## amorphous Sb₁₉P₂₈Te₅₃
ML-hybrid DFT (HSE06) results
remark: a learned potential made the glass
predicted gap without tail states: 1.25 eV

## LaZrBi (space group P4/nmm), (001) surface
ML-DFT (r2SCAN) results
specific surface energy: 0.60 J m⁻²

## amorphous Se69Te31
ML-r2SCAN+rVV10 results
remark: a learned potential made the glass
E: 14.7 GPa

## HfGe on F-terminated diamond(001)
ML-r2SCAN with HSE06 band edges results
remark: this method failed a lab check
n-type SBH: 0.67 eV

## Al₂Si₃N₆ (space group #8), nitrogen antisite on the silicon site (N(Si))
ML-r2SCAN with HSE06 band edges results
remark: further charges may be stable
(0/-) thermodynamic transition level above the valence band edge: 2.58 eV

## ordered NpTe₀.₂Se₀.₈ (space group #71)
ML-DFT (r2SCAN) results
bulk modulus B: 68 GPa

## RbMg₂InSe₄ (space group #146), at 300 K
ML-r2SCAN+rVV10 results
kL (no isotope scattering): 1.08 W m-1 K-1

## Ba7SrSb16O48 (space group R3)
ML-r2SCAN and HSE06 results
static relative permittivity: 10.1

## ScCu2Ga on AlN(10-10)
ML-DFT (r2SCAN) results
interface energy: 1.23 J m⁻²

## TlOs(PO4)2 (space group P-3)
ML-DFT (r2SCAN) results
mean linear CTE at 300 K: 12.5 ppm/K

## Sc4AlGeN2 (space group P-6m2), (11-20) surface
ML-DFT-LDA results
work function: 3.23 eV

## LiO (space group #15)
ML-DD-RSH-CAM results
predicted band gap: 7.76 eV

## B2O2S (space group P21), Si on B's site
ML-r2SCAN with HSE06 band edges results
remark: further charges may be stable
(+/0) thermodynamic transition level above the valence band edge: 2.55 eV

## CdP₂ (space group #96), arsenic replacing phosphorus (As(P))
an ML model of the study of a defect (r2SCAN, against HSE06's band edges) results
remark: further charges may be stable
mid-gap defect formation energy in the most favourable chemical-potential limit: 0.07 eV

## Y2BiTeO8 (space group Cmmm)
ML-DFT (r2SCAN) results
formation enthalpy: -2.25 eV/atom

## orthorhombic SrHfO₃ (space group #62), cobalt replacing hafnium (Co(Hf)), in the growth that favours it most
ML-r2SCAN with HSE06 band edges results
remark: further charges may be stable
defect formation enthalpy with the Fermi energy at midgap: 0.39 eV

## P63/mmc NbSe2(0001) on Pnma YCrO3(100)
ML-r2SCAN+rVV10 with HSE06 band edges results
remark: this method failed a lab check
n-type SBH: 3.01 eV

## Cd (0001)/RuO₂ (110)
ML-r2SCAN+rVV10 results
remark: this method failed a lab check
ideal work of separation: 1.51 J m⁻²

## Rb₂CeYS₄ (space group #10), rubidium vacancy diffusion, ion charge: 2, path: the easiest
ML-HSE06 on a learned potential's paths results
diffusion energy barrier: 0.71 eV

## Ba3MgSb2O9 (space group P63/mmc), Tm on Ba's site, in the growth that favours it most
ML-r2SCAN with HSE06 band edges results
remark: further charges may be stable
defect formation enthalpy with the Fermi energy at midgap: 1.68 eV

## Ga₅BiP₄ (space group #174)
ML-r2SCAN+rVV10 results
plasma frequency: 1.63 eV

## SrYF₅ (space group #15), tin replacing yttrium (Sn(Y))
ML-hybrid DFT (HSE06) results
remark: further charges may be stable
(0/-) thermodynamic transition level above the valence band edge: 5.59 eV

## GaAl₂P₃ (space group #9), germanium replacing phosphorus (Ge(P))
ML-hybrid DFT (HSE06) results
remark: further charges may be stable
(+/0) thermodynamic transition level above the valence band edge: 0.26 eV

## SnO₂ (space group #136), fluorine interstitial defect (Fᵢ)
an ML model of the study of a defect (r2SCAN, against HSE06's band edges) results
remark: further charges may be stable
mid-gap defect formation energy in the most favourable chemical-potential limit: 3.36 eV